# Predictions of a model fitted to DFT for known or invented materials

With ML-r²SCAN on a learned potential's paths, we obtain for beryllium vacancy migration in WBe₃N₄ [Pmn2₁, orthorhombic] (ion charge: 2, path: the easiest) a migration energy of 1.62 eV. With ML-r²SCAN, we obtain for Au₃W in contact with SiO₂ (remark: a learned potential made the glass; this method failed a lab check) an effective work function of 4.57 eV. Calculations on Y6Ga2PRhO15 [C2/c] with ML-r²SCAN yield an effective mass of holes of 9.3 m_e. Calculations on the (111) GaRhMg surface [F4̄3m, cubic] with ML-r²SCAN yield a r²SCAN ΔE_ads(S) of -1.71 eV. With ML-r²SCAN+rVV10, we obtain for (HfO₂)₀.₅₄₇(Al₂O₃)₀.₁₆₃(SiO₂)₀.₂₉₁ glass (remark: a learned potential made the glass) a material density of 6.10 g/cc. With ML-r²SCAN, we obtain for the (101̄1) ScMgY₃Sb₄Te₇S₆ surface [P3m1, trigonal] (from the bulk band edges) a valence band maximum below the vacuum level of 5.21 eV. Calculations on SiY in contact with ZrO₂ with ML-r²SCAN (remark: a learned potential made the glass) yield an ideal work of separation with unrelaxed surfaces of 3.11 J m⁻². Calculations on largely disordered NiTi in contact with SiO₂ with ML-r²SCAN (remark: a learned potential made the glass; this method failed a lab check) yield an effective work function of 3.75 eV. Calculations on Au₂EuAs₂ [I4/mmm, tetragonal] with ML-PBEsol yield an intrinsic resistivity at 300 K of 50 μΩ·cm. With ML-r²SCAN with HSE06 band edges, we obtain for Mg_Al in ordered CuAlSe₁.₅S₀.₅ [C2, monoclinic] (remark: further charges may be stable) a (0/-) acceptor level above the valence band of 0.11 eV. With ML-r²SCAN+rVV10 with HSE06 band edges, we obtain for TiS₃ monolayer in contact with Nb(110) (remark: this method failed a lab check) an n-type Schottky barrier of -0.07 eV. Calculations on LuHf in contact with SiO₂ with ML-r²SCAN (remark: a learned potential made the glass; this method failed a lab check) yield an effective work function of 3.33 eV.